Surrogate-model predictions

formula; functional; remark; result
Pnma NiGe(001) with a Fm-3m Cu(110) overlayer; ML-estimated r2SCAN+rVV10; -; work of interfacial separation 3.01 J/m^2
Nb(110) in contact with NbN(110); ML-estimated r2SCAN+rVV10; this method has passed no lab check, and failed one on pairs that react; work of separation (WoS) 4.13 J/m^2
F-43m ZnS(111)B on Pnma LaAsTe(001); ML-estimated r2SCAN+rVV10; -; work of interfacial separation 1.17 J/m^2
I4/mmm K2HgO2(001) with a Pnma Bi2S3(100) overlayer; ML-estimated r2SCAN+rVV10; -; work of interfacial separation 0.25 J/m^2
Pnma YScO3(100) with a Fm-3m Co2MnAl(110) overlayer; ML-estimated r2SCAN+rVV10; this method failed a lab check: work of separation; work of interfacial separation 1.85 J/m^2
P6/mmm CoSn(0001) on P312 SrGeTeO6(0001); ML-estimated r2SCAN+rVV10; this method failed a lab check: work of separation; work of interfacial separation 0.63 J/m^2
I41/amd YSi2(001) with a Cmcm YGe(001) overlayer; ML-estimated r2SCAN+rVV10; -; work of interfacial separation 1.68 J/m^2
P-4m2 CdZnTe2(100) [zincblende (110)] with an Im-3m Na(110) overlayer; ML-estimated r2SCAN+rVV10; this method failed a lab check: work of separation; work of interfacial separation 0.71 J/m^2